Estimates for ideal, clean interfaces

formula & theory & remark & work of separation [J/m²] \\
\hline
cubic Fe$_{3}$Al(110) on an orthorhombic SrRuO$_{3}$(010) substrate & surrogate r2SCAN+rVV10 & - & 4 \\
orthorhombic MoP$_{2}$(010) on a TaN(10-10) (P-6m2) substrate & surrogate r2SCAN+rVV10 & - & 0.7 \\
ReB$_{2}$(10−10)/Na(110) interface & surrogate r2SCAN+rVV10 & this method has passed no lab check, and failed one on pairs that react & 2 \\
hexagonal Ti$_{2}$AlC(0001) on a tetragonal TaP(103) substrate & surrogate r2SCAN+rVV10 & - & 4.3 \\
rhombohedral MoS$_{2}$(0001) on a rhombohedral LaAlO$_{3}$(01-12) substrate & surrogate r2SCAN+rVV10 & - & 0.4 \\
cubic Mg$_{2}$Si(111) on an orthorhombic SrZnO$_{2}$(100) substrate & surrogate r2SCAN+rVV10 & - & 1.3 \\
hexagonal MoC(10-10) on a rhombohedral NaTmS$_{2}$(10-14) substrate & surrogate r2SCAN+rVV10 & this method failed a lab check: work of separation & 1.3 \\
Nb(110) on Ca-ended CaSnO3(010) (orthorhombic perovskite structure) & surrogate r2SCAN+rVV10 & this method failed a lab check: a work of adhesion's change between two substrates & 1.7 \\
cubic HfRu(100) on a cubic TbHg(100) substrate & surrogate r2SCAN+rVV10 & - & 3.7 \\
hexagonal BaNiO3(11-20)/cubic Ag2O(100) junction & surrogate r2SCAN+rVV10 & - & 1.3 \\
cubic LaCd(110) on a tetragonal MnPt(001) substrate & surrogate r2SCAN+rVV10 & - & 2.8 \\
monoclinic Hf$_{2}$Te(100) on a monoclinic LuTaO$_{4}$(010) substrate & surrogate r2SCAN+rVV10 & this method failed a lab check: work of separation & 1.3 \\
tetragonal AgAlS$_{2}$(101) on a monoclinic Ga$_{2}$O$_{3}$(100) substrate & surrogate r2SCAN+rVV10 & - & 0.8 \\
cubic YPt$_{3}$(111) on a cubic SrCl$_{2}$(111) substrate & surrogate r2SCAN+rVV10 & this method failed a lab check: work of separation & 0.5 \\
Ta-terminated Ta$_{2}$N(10−11)/TiN(001) interface & surrogate r2SCAN+rVV10 & this method has passed no lab check, and failed one on pairs that react & 2.8 \\
BeAl$_{2}$O$_{4}$(101)/Ti(0001) interface & surrogate r2SCAN+rVV10 & this method failed a lab check: a work of adhesion's change between two substrates & 2.6 \\